Properties predicted by machine learning for materials that may not exist (not simulated directly)

Calculations on amorphous Hf66Al23Nb11 oxide with ML-r²SCAN (remark: a learned potential made the glass) yield a low-frequency dielectric constant of 17.6.
With ML-r²SCAN, we obtain for amorphous Al90B10 oxynitride with 19% N (remark: a learned potential made the glass) a low-frequency dielectric constant of 8.4.
With ML-r²SCAN, we obtain for a-(ZnO)0.8(In2O3)0.1(Ga2O3)0.076(SnO2)0.024 (remark: a learned potential made the glass) a low-frequency dielectric constant of 13.2.
With ML-r²SCAN, we obtain for a-(SnO2)0.621(In2O3)0.31(Nb2O5)0.069 (remark: a learned potential made the glass) a low-frequency dielectric constant of 16.3.